Surrogate-model predictions for known or invented materials

Pt₃CdZnV₆O₁₇ in P1, no. 1 was studied in ML-r²SCAN+U, where its shear elastic modulus equals 52 GPa.